# Predictions of a model fitted to DFT (not calculations)

U2InS4 [R-3m] / ML-r2SCAN+rVV10 / G: 17.2 GPa
yttria (Y$_{2}$O$_{3}$) [Ia$\bar{3}$, #206], Y$_\text{i}$ diffusion, ion charge: 3, path: the easiest / ML-r2SCAN on a learned potential's paths / activation barrier for hopping: 1.70 eV
RhTe$_{2}$ on F-terminated diamond(110) / ML-r2SCAN meta-GGA / interfacial energy γ: -3.91 J/m2
Si/amorphous Zn$_{0.6}$Sc$_{0.4}$O$_{1.2}$ interface / ML-r2SCAN with hybrid band edges (remark: a learned potential made the glass; this method failed a lab check) / conduction band offset (CBO, Zn$_{0.6}$Sc$_{0.4}$O$_{1.2}$ relative to Si): 0.31 eV
calcium metavanadate (CaV$_{2}$O$_{6}$) [Pbcn, #60] / ML-r2SCAN meta-GGA / bulk modulus: 117 GPa
Ni$_{2}$GeGa [P2$_{1}$/m, #11], Ge–Ga exchange defect, charge: 0 / ML-r2SCAN meta-GGA / formation energy of a pair of neighbouring anti-site defects: 0.18 eV
amorphous SiO2/HfO2 with an oxide layer of 75% Pa and 25% Ti / ML-r2SCAN meta-GGA (remark: a learned potential made the glass; this method failed a lab check; the HfO2 is largely crystalline) / threshold voltage shift ΔV$_{th}$: -0.179 V
Zn-Ga-Ag compound ZnGaAg [Pnma, #62] / ML-r2SCAN meta-GGA / plasma energy ħω_p (r2SCAN): 6.99 eV
interface of β-Ga$_{0.5}$Al$_{1.5}$O$_{3}$ with β-Ga$_{0.75}$Al$_{1.25}$O$_{3}$, coherently strained to (010)-oriented β-Ga$_{2}$O$_{3}$ / an ML model of a dielectric-dependent hybrid + SOC (remark: this method failed a lab check) / conduction band offset of β-Al$_{1.25}$Ga$_{0.75}$O$_{3}$ with respect to β-Al$_{1.5}$Ga$_{0.5}$O$_{3}$: -0.17 eV
Al$_{2}$Te$_{5}$ (aluminum telluride) [I4/m, #87] / ML-evGW0 / predicted electronic band gap: 2.09 eV
cubic LiZnP(110)/cubic Si(100) interface, coincidence cell 4 / ML-r2SCAN+rVV10 (remark: this method failed a lab check) / ideal work of separation: 1.48 J/m2
CsTbMo2O8 [P1], (01-1) surface / ML-r2SCAN+rVV10 / γ$_{surf}$: 0.53 J/m2
RaS2 [C2/c] / ML-HSE06 hybrid DFT / high-frequency dielectric constant ε$_{∞}$: 4.32
PbZr3O2 [Immm] / ML-r2SCAN+rVV10 / plasma frequency ω$_{p}$: 3.57 eV
La-Y-Ni-Pt compound LaYNiPt [Amm2, #38], (140) surface plane / ML-r2SCAN meta-GGA / γ$_{surf}$: 1.04 J/m2
TmMo$_{2}$B$_{2}$ (thulium molybdenum boride) [I4/mmm, #139] / ML-r2SCAN meta-GGA / G: 102 GPa
BaCaF$_{4}$ (barium calcium fluoride) [P4/mmm, #123] / ML-r2SCAN+rVV10 (remark: without LO-TO splitting) / maximum zone-center phonon frequency (no LO-TO splitting): 361 cm^-1
TlCuTiTe$_{3}$ (thallium copper titanium telluride) [Cmcm, #63] / ML-r2SCAN meta-GGA / predicted electronic band gap: 0.00 eV
glassy Si$_{0.62}$Zr$_{0.23}$W$_{0.15}$O$_{2.15}$ / ML-r2SCAN with HSE06's shift (remark: a learned potential made the glass; this method failed a lab check) / predicted Tauc gap: 4.71 eV
C$_{17}$H$_{19}$NO$_{2}$Cr [Cc, #9] / ML-r2SCAN+rVV10 / ΔH$_{f}$: -0.11 eV/atom
Cmce P(010) on P42/mnm SnO2(101) / ML-r2SCAN+rVV10 (remark: this method failed a lab check) / ideal work of separation: 0.55 J/m2
interface of GaP$_{0.25}$As$_{0.75}$ with InP$_{0.625}$As$_{0.375}$, coherently strained to (110)-oriented InP / ML-HSE06 + SOC (remark: this method failed a lab check) / conduction band offset of InAs$_{0.375}$P$_{0.625}$ with respect to GaAs$_{0.75}$P$_{0.25}$: 0.05 eV
Ba$_{2}$MoO$_{5}$ (barium molybdenum oxide) [Pnma, #62] / ML-r2SCAN meta-GGA / high-frequency dielectric constant ε$_{∞}$: 4.43
Zr-Zn compound Zr$_{2}$Zn [C222$_{1}$, #20] / ML-r2SCAN meta-GGA / ΔH$_{f}$: -0.18 eV/atom
BaGaAlS$_{4}$ (barium gallium aluminum sulfide) [P$\bar{4}$n2, #118], T/K = 300 / ML-r2SCAN+rVV10 / monoisotopic lattice thermal conductivity: 4.2 W/(m·K)
Zn$_{2}$Be$_{5}$O$_{7}$ (zinc beryllium oxide) [C2, #5] / ML-r2SCAN meta-GGA / G: 115 GPa
Eu-Al-Cu-Pt compound EuAl$_{2}$Cu$_{8}$Pt [P2$_{1}$/m, #11] / ML-r2SCAN meta-GGA / bulk modulus: 125 GPa
glassy Ge$_{38}$Se$_{48}$Si$_{14}$ / an ML model of a learned potential / mass per unit volume: 4.16 g/cc
amorphous Ga11P13Te51Se25 / ML-r2SCAN with HSE06's shift (remark: a learned potential made the glass; this method failed a lab check) / predicted Tauc gap: 0.75 eV
interface of Ge$_{0.5625}$Si$_{0.4375}$ with Ge$_{0.5}$Si$_{0.5}$, coherently strained to (001)-oriented Si / ML-HSE06 + SOC (remark: this method failed a lab check) / conduction band offset of Si$_{0.5}$Ge$_{0.5}$ with respect to Si$_{0.4375}$Ge$_{0.5625}$: -0.02 eV
La$_{2}$YMgN (lanthanum yttrium magnesium nitride) [P4/mmm, #123], (110) surface plane / an ML model of the study of adsorption in HSE06+D4 (starting from r2SCAN's structures) / HSE06+D4 adsorption energy of chlorine: -3.25 eV
PtAl4Ge5 [R-3m] / ML-r2SCAN+rVV10 / bulk modulus: 88 GPa